Estimates, from a fitted model

TiSn$_{5}$? ML-estimated θ_D is 300 kelvins.